Estimates for ideal, clean interfaces

tetragonal ZnSnAs2(101)/rhombohedral Al4C3(0001) by surrogate r2SCAN+rVV10 → W_sep 0.47 J/m2
I4/mmm Pt2Si(100) on Cmmm BiTi8O7(010) by surrogate r2SCAN+rVV10 → W_sep 2.6 J/m2
Re(0001) on SrMoO3(110) (cubic perovskite structure) by surrogate r2SCAN+rVV10 (remark: this method has passed no lab check, and failed one on pairs that react) → W_sep 2.49 J/m2
Pnma YScO3(110) on R-3 ZnPdF6(01-12) by surrogate r2SCAN+rVV10 → W_sep 1.53 J/m2
tetragonal MoSi2(001)/tetragonal PdS(101) by surrogate r2SCAN+rVV10 (remark: this method failed a lab check: work of separation) → W_sep 2.07 J/m2
rhombohedral PdCoO2(0001)/orthorhombic Ni3B(010) by surrogate r2SCAN+rVV10 → W_sep 4.78 J/m2
trigonal HfTe2(0001)/bcc Li(110) by surrogate r2SCAN+rVV10 → W_sep 1.17 J/m2
tetragonal RbAlF4(001)/ferroelectric orthorhombic ZrO2(100) by surrogate r2SCAN+rVV10 → W_sep 0.15 J/m2
tetragonal Cu2HgGeS4(103)/orthorhombic Si2N2O(100) by surrogate r2SCAN+rVV10 → W_sep 1.68 J/m2
orthorhombic PtF4(100)/cubic MgAl2O4(111) by surrogate r2SCAN+rVV10 → W_sep 2.3 J/m2
I4/mmm Mn2Au(110) on Cmcm YGe3(010) by surrogate r2SCAN+rVV10 → W_sep 2.46 J/m2
orthorhombic Ru2Si(100)/cubic Ca(110) by surrogate r2SCAN+rVV10 → W_sep 3.02 J/m2
orthorhombic FeAl6(111)/monoclinic MgV2O6(001) by surrogate r2SCAN+rVV10 (remark: this method failed a lab check: work of separation) → W_sep 1.64 J/m2
fcc Pd(110)/cubic AlP(110) by surrogate r2SCAN+rVV10 (remark: this method failed a lab check: work of separation) → W_sep 3.43 J/m2
rhombohedral SrNiF6(10-10)/tetragonal MnF2(100) by surrogate r2SCAN+rVV10 → W_sep 0.4 J/m2
P-4m2 InGaSb2(001) [zincblende (100)] on I4/mcm RbN3(001) by surrogate r2SCAN+rVV10 → W_sep 0.58 J/m2
Cmcm MgTi2O5(110) on P212121 ZnO2H2(001) by surrogate r2SCAN+rVV10 → W_sep 1.36 J/m2
hexagonal Cd(0001)/hexagonal Tm(0001) by surrogate r2SCAN+rVV10 → W_sep 2.07 J/m2
Pm-3m Ti3AlN(100) on P42/mnm MgTa2O6(100) by surrogate r2SCAN+rVV10 (remark: this method failed a lab check: work of separation) → W_sep 1.53 J/m2
RuAl(110) bonded to TiSi(110) (FeB type) by surrogate r2SCAN+rVV10 (remark: this method has passed no lab check, and failed one on pairs that react) → W_sep 3.57 J/m2
monoclinic Ni5Ge3(100)/A15 Cr3Si(110) by surrogate r2SCAN+rVV10 → W_sep 5.41 J/m2
rhombohedral CdCl2(0001)/cubic GaP(110) by surrogate r2SCAN+rVV10 → W_sep 0.17 J/m2
Fm-3m Ni(111) on Pnma MgB4(001) by surrogate r2SCAN+rVV10 (remark: this method failed a lab check: work of separation) → W_sep 3.64 J/m2
cubic V3Ge(111)/tetragonal ZrH2(101) by surrogate r2SCAN+rVV10 → W_sep 3.06 J/m2